Estimates, from a fitted model

Columns: ML-estimated band gap E_g [eV]; ML-estimated bulk modulus B [GPa]; ML-estimated formation enthalpy [eV per atom]; ML-estimated room-temperature thermal conductivity [W/(m K)]
Zn1.002Te0.9506S0.0194Sb0.028 is 2.12, 50, -0.59, 6.1
Tb2Hf0.06Ti1.94Se7 is 0.35, 71, -1.61, 0.75
Cd3ZnTe3.4S0.6 is 1.62, 46.3, -0.55, 1.4
Na3MoBrO4 (#129) is 4.46, 32.8, -2.09, 1.7
Sn0.3Zr0.7Se2 is 0.93, 36.5, -1.18, 3.8
Tl2Se1.8S1.2 is 1.20, 23.5, -0.23, 0.54
Pr3HfS3I7 is 2.18, 26.9, -1.78, 0.44
KTbZnSi3S9 is 3.38, 32.8, -1.24, 1.0
KCr2F7 is 4.25, 58, -3.06, 2.4
Zn0.9Sr2.1N2 is 1.48, 71, -0.66, 3.0
Ga0.92Sb1.08Te0.015 is 0.65, 56, -0.20, 12
Lu0.72Ho0.28VO4 is 3.67, 141, -3.14, 6.3
Cu2Si0.92Sn0.08S3 is 2.19, 88, -0.55, 1.5
MnF is 4.07, 72, -2.09, 5.6
MoSe1.9Te0.1 (#194) is 1.45, 47.3, -0.76, 21
CoFe0.97Zn0.03O2 is 2.51, 165, -1.40, 6.0
Ba3As3ClO10 is 4.87, 61, -2.38, 1.8
Hg3Ge2Ag2Se8 is 1.23, 38.8, -0.27, 0.36
TlYTe0.1Se1.9 is 1.45, 40.6, -1.50, 1.0
SrSiTeO6 is 4.93, 110, -2.44, 5.2
Li2ZnGe3Te8 is 0.76, 24.0, -0.40, 1.1
Ba2Sc2Cu5O10 is 1.48, 95, -2.10, 2.7
LiBiBr4 is 2.87, 18.5, -1.05, 0.41
PtSeS is 0.85, 49.6, -0.38, 15